Surrogate-model predictions

According to surrogate r²SCAN+rVV10, the interface between La (001) and ZrC (110) (remark: this method has passed no lab check, and failed one on pairs that react) has an interface separation energy of 3.4 J/m2.
At the surrogate r²SCAN+rVV10 level, V3Si (110) on top of β-Co (100) shows a work of separation per unit area of 4.8 J/m2.
According to surrogate r²SCAN+rVV10, Cmcm TiSi2(021) on R-3m Ca2AsI(0001) (remark: this method failed a lab check: work of separation) has a work of separation per unit area of 0.3 J/m2.
At the surrogate r²SCAN+rVV10 level, Ti6O (0001) on top of YOF (0001) (remark: this method failed a lab check: work of separation) shows a work of separation per unit area of 1.1 J/m2.
At the surrogate r²SCAN+rVV10 level, ZrGe (001) on top of Li (110) shows a work of separation per unit area of 1.6 J/m2.
At the surrogate r²SCAN+rVV10 level, Ti2AlC (0001) on top of V2MoO8 (010) (remark: this method failed a lab check: work of separation) shows a work of separation per unit area of 5.1 J/m2.
According to surrogate r²SCAN+rVV10, LaRu2 (100) on top of cubic TaN (100) has a work of separation per unit area of 2.6 J/m2.
At the surrogate r²SCAN+rVV10 level, TiIr3 (110) on top of Pt3Ge (112) shows a work of separation per unit area of 4.4 J/m2.
According to surrogate r²SCAN+rVV10, NbAu2 (10-10) on top of CaGe2O5 (010) (remark: this method failed a lab check: work of separation) has a work of separation per unit area of 2.4 J/m2.
According to surrogate r²SCAN+rVV10, PdCu3 (100) on top of ScSi (001) has a work of separation per unit area of 3.1 J/m2.
According to surrogate r²SCAN+rVV10, Al (100) on top of Hf3Ge2 (111) has a work of separation per unit area of 3.1 J/m2.
At the surrogate r²SCAN+rVV10 level, P-3m1 SiTe2(0001) on Pm-3m RbCaF3(100) (remark: this method failed a lab check: work of separation) shows a work of separation per unit area of 0.2 J/m2.
At the surrogate r²SCAN+rVV10 level, Ti2O (0001) on top of B6P (0001) (remark: this method failed a lab check: work of separation) shows a work of separation per unit area of 5.7 J/m2.
According to surrogate r²SCAN+rVV10, V3B2 (110) on top of Ta2Si (101) has a work of separation per unit area of 5.3 J/m2.
According to surrogate r²SCAN+rVV10, Y3Ge5 (011) on top of AlInN2 (100) [wurtzite (11-20)] (remark: this method failed a lab check: work of separation) has a work of separation per unit area of 2.2 J/m2.
According to surrogate r²SCAN+rVV10, RbYS2 (10-14) on top of SrF2 (110) has a work of separation per unit area of 0.8 J/m2.
At the surrogate r²SCAN+rVV10 level, P4/mmm CuAu(101) on Fm-3m Au(110) shows a work of separation per unit area of 2.4 J/m2.
At the surrogate r²SCAN+rVV10 level, Nb3Se4 (11-20) on top of Ni3Si (100) shows a work of separation per unit area of 2.1 J/m2.
According to surrogate r²SCAN+rVV10, Cu3Al (100) on top of TaN (10-10) (P-62m) has a work of separation per unit area of 3.3 J/m2.
According to surrogate r²SCAN+rVV10, Re(0001) on Y-ended YB2(0001) (aluminium diboride structure) (remark: this method has passed no lab check, and failed one on pairs that react) has an interface separation energy of 3.4 J/m2.
According to surrogate r²SCAN+rVV10, TiSi (001) on top of OsSi (110) (remark: this method failed a lab check: work of separation) has a work of separation per unit area of 3.8 J/m2.
According to surrogate r²SCAN+rVV10, R32 Ni3S2(01-12) on Pnma SrRuO3(100) has a work of separation per unit area of 2.4 J/m2.
According to surrogate r²SCAN+rVV10, IrO2 (101) on top of NbPd3 (001) has a work of separation per unit area of 4.7 J/m2.
According to surrogate r²SCAN+rVV10, Ni (100) on top of trigonal GeO2 (10-11) (remark: this method failed a lab check: work of separation) has a work of separation per unit area of 2 J/m2.
According to surrogate r²SCAN+rVV10, Fm-3m Cu(111) on F-43m YPtSb(100) (remark: this method failed a lab check: work of separation) has a work of separation per unit area of 2.1 J/m2.
According to surrogate r²SCAN+rVV10, CsGeI3 (11-20) on top of Tb2O2Te (103) has a work of separation per unit area of 0.4 J/m2.
According to surrogate r²SCAN+rVV10, HfH2 (101) on top of Ta3N5 (110) (remark: this method failed a lab check: work of separation) has a work of separation per unit area of 2 J/m2.
According to surrogate r²SCAN+rVV10, Pm-3m Pd3Sn(110) on Pm-3m UO3(110) (remark: this method failed a lab check: work of separation) has a work of separation per unit area of 1.1 J/m2.
At the surrogate r²SCAN+rVV10 level, CaAg (111) on top of Xe (100) (remark: this method failed a lab check: work of separation) shows a work of separation per unit area of 0.1 J/m2.
According to surrogate r²SCAN+rVV10, RuO2 (110) on top of LaNi2 (110) has a work of separation per unit area of 3.5 J/m2.
According to surrogate r²SCAN+rVV10, Fd-3m LuIr2(110) on Cmcm Gd3NbO7(100) (remark: this method failed a lab check: work of separation) has a work of separation per unit area of 2.4 J/m2.
At the surrogate r²SCAN+rVV10 level, Ta3AlC2 (0001) on top of NdSe (100) shows a work of separation per unit area of 2.1 J/m2.